* LaCu2InO4 (space group P-3m1, #164): ML-r2SCAN meta-GGA (remark: without LO-TO splitting) highest zone-center phonon 704 cm-1
* ZrS3 (001) [P2_1/m] on top of ZnGa2O4 (110) [Fd-3m]: ML-r2SCAN+rVV10 with HSE06 band edges valence offset (film less substrate) 1.4 eV
* Cu2MgO4 (space group Fd-3m, #227): ML-HSE06 hybrid DFT predicted band gap 2.0 eV
* Dy5Sm2Rh (space group Cmcm, #63), (0 1 0) facet: ML-GGA-PBEsol work function 3.0 eV
* Pd2AuAs6 (space group Pca21): ML-GGA-PBEsol resistivity at 300 K 39 μΩ cm
* Ho2O3 (100) [Ia-3] on top of InF3 (10-14) [R-3c]: ML-r2SCAN+rVV10 with HSE06 band edges (remark: 4f levels left out) valence offset (film less substrate) 3.3 eV
* amorphous Y0.7P0.3O1.8 on top of GaN: ML-r2SCAN with hybrid band edges (remark: a learned potential made the glass; this method failed a lab check) electron barrier 2.7 eV
* Pd5Te4 (space group Fmm2, #42), Te and Pd on each other's sites, charge: 0: ML-r2SCAN meta-GGA energy to exchange two nearby atoms 2.0 eV
* β-Al0.75Ga1.25O3/β-Al0.25In0.25Ga1.5O3 on β-Al0.5In0.5GaO3(001): an ML model of a dielectric-dependent hybrid with spin–orbit coupling (remark: this method failed a lab check) hole barrier from the first layer into the second 0.0 eV
* PoH16C10O3 (space group P2_1, #4): ML-HSE06 hybrid DFT predicted band gap 4.0 eV
* HfO2 (001) [Pbca] on top of Cu3VS4 (100) [P-43m], coincidence cell 2: ML-r2SCAN+rVV10 with HSE06 band edges valence offset (film less substrate) -3.2 eV
* Ca2InGaO5 (space group Cmc21): ML-r2SCAN meta-GGA static dielectric constant 14
* HfTiCu4 (space group Cmmm), (100) surface: ML-r2SCAN meta-GGA work function 4.4 eV
* Fe4Ni5Ge (space group Pmmm, #47), neutral Ni vacancy, in the nickel-rich limit: ML-r2SCAN meta-GGA formation energy 1.4 eV
* Nb2O5 (100) [C2/c] contacted by V3Sb (111) [Pm-3n]: ML-r2SCAN+rVV10 with HSE06 band edges (remark: this method failed a lab check) electron barrier 0.4 eV
* stack with a mixed oxide of magnesium (75%) and lithium (25%) between amorphous SiO2 and amorphous HfO2: ML-r2SCAN meta-GGA (remark: a learned potential made the glass; this method failed a lab check; the HfO2 is largely crystalline) threshold shift -0.53 V
* KYMg2Se4 (space group P-3m1): ML-r2SCAN meta-GGA predicted band gap 2.6 eV
* ZrPdGa2 (space group Cmmm, #65), (1 1 1) facet: ML-r2SCAN meta-GGA work function 4.3 eV
* R-3c PrAlO3(01-12) on Pca21 ZrO2(100), fit 3: ML-r2SCAN+rVV10 (remark: this method failed a lab check) work of separation 2.2 J/m²
* Sr2Pt4As2P (space group I-4m2, #119), (1 0 4) facet: ML-r2SCAN meta-GGA work function 3.9 eV
* Nb3Au/AlSb (001): ML-r2SCAN with HSE06 band edges (remark: this method failed a lab check) electron barrier 1.0 eV
* BiIn2O3F3 (space group Pca2_1, #29): ML-HSE06 hybrid DFT predicted band gap 3.4 eV
* BaCa5Ge2As14 (space group C2/c, #15): ML-r2SCAN meta-GGA shear modulus 25 GPa
* Sc2Pd4AgSb3 (space group P-4m2): ML-r2SCAN meta-GGA plasma frequency 3.5 eV